## CaF2(111) (fluorite structure) covered by Sr(111)
ML-r2SCAN+rVV10 with HSE06 band edges results
electron Schottky barrier: 1.58 eV

## MgAl2O4(001) (spinel structure) covered by Pt(111)
ML-r2SCAN+rVV10 with HSE06 band edges results
electron Schottky barrier: 4.16 eV

## Mo(110) on KCl(001) (rock salt structure)
ML-r2SCAN+rVV10 with HSE06 band edges results
electron Schottky barrier: 2.04 eV

## SiO2(101) (α-cristobalite structure) covered by Ag(001)
ML-r2SCAN+rVV10 with HSE06 band edges results
electron Schottky barrier: 3.43 eV

## ZnTiO3(10−14) (ilmenite structure) covered by Ca(111)
ML-r2SCAN+rVV10 with HSE06 band edges results
electron Schottky barrier: 0.77 eV

## CaF2(111) (fluorite structure) covered by Sn(100)
ML-r2SCAN+rVV10 with HSE06 band edges results
electron Schottky barrier: 3.91 eV

## Li2O(111) (antifluorite structure) covered by CuZn(110)
ML-r2SCAN+rVV10 with HSE06 band edges results
electron Schottky barrier: 5.25 eV

## Ca-terminated CaZrO3(010) (orthorhombic perovskite structure) covered by TiN(001)
ML-r2SCAN+rVV10 with HSE06 band edges results
electron Schottky barrier: 0.92 eV

## LiTaO3(11−20) (lithium niobate structure) covered by CoAl(110)
ML-r2SCAN+rVV10 with HSE06 band edges results
electron Schottky barrier: 1.31 eV

## Ru(0001) on SnO2(101) (rutile structure)
ML-r2SCAN+rVV10 with HSE06 band edges results
electron Schottky barrier: 0.18 eV

## BeAl2O4(101) (olivine structure) covered by Ni(001)
ML-r2SCAN+rVV10 with HSE06 band edges results
electron Schottky barrier: 4.55 eV

## ZnAl2O4(001) (spinel structure) covered by Bi(0001)
ML-r2SCAN+rVV10 with HSE06 band edges results
electron Schottky barrier: 2.68 eV

## LiCl(001) (rock salt structure) covered by Sb(0001)
ML-r2SCAN+rVV10 with HSE06 band edges results
electron Schottky barrier: 4.22 eV

## Sr-terminated SrZrO3(010) (orthorhombic perovskite structure) covered by Pt3Sn(111)
ML-r2SCAN+rVV10 with HSE06 band edges results
electron Schottky barrier: 2.41 eV

## YTaO4(−111) (M′-fergusonite structure) covered by Nb(110)
ML-r2SCAN+rVV10 with HSE06 band edges results
electron Schottky barrier: 1.44 eV

## KBr(001) (rock salt structure) covered by Ca(111)
ML-r2SCAN+rVV10 with HSE06 band edges results
electron Schottky barrier: 0.87 eV

## K-terminated KMgF3(001) (cubic perovskite structure) covered by Cu(001)
ML-r2SCAN+rVV10 with HSE06 band edges results
electron Schottky barrier: 5.56 eV

## LiTaO3(10−10) (lithium niobate structure) covered by Cd(0001)
ML-r2SCAN+rVV10 with HSE06 band edges results
electron Schottky barrier: 0.94 eV

## LaScO3(001) (orthorhombic perovskite structure) covered by Be(0001)
ML-r2SCAN+rVV10 with HSE06 band edges results
electron Schottky barrier: 2.02 eV

## Au(001) on GaPO4(01−12) (berlinite structure)
ML-r2SCAN+rVV10 with HSE06 band edges results
electron Schottky barrier: 2.75 eV

## ThO2(110) (fluorite structure) covered by Be(0001)
ML-r2SCAN+rVV10 with HSE06 band edges results
electron Schottky barrier: 3.42 eV

## LaScO3(010) (orthorhombic perovskite structure) covered by Sn(100)
ML-r2SCAN+rVV10 with HSE06 band edges results
electron Schottky barrier: 2.76 eV

## InTaO4(010) (wolframite structure) covered by Cr(110)
ML-r2SCAN+rVV10 with HSE06 band edges results
electron Schottky barrier: 1.14 eV

## HfO2(100) (polar orthorhombic hafnia structure) covered by Tl(0001)
ML-r2SCAN+rVV10 with HSE06 band edges results
electron Schottky barrier: 1.46 eV